Machine-learning estimates, not calculations

* Pm-3m VRh3(110) on R-3m AgScO2(11-20): ML-estimated r2SCAN+rVV10 (remark: this method failed a lab check: work of separation) work of separation 1.99 J/m²
* F-43m ZnS(110) on Fm-3m Rb2O(110): ML-estimated r2SCAN+rVV10 work of separation 0.95 J/m²
* Nb$_{5}$Te$_{4}$(100) grown on TbZn(100): ML-estimated r2SCAN+rVV10 work of separation 1.61 J/m²
* LaZn$_{5}$(0001) grown on Pd$_{2}$Si(11$\bar{2}$1): ML-estimated r2SCAN+rVV10 work of separation 2.82 J/m²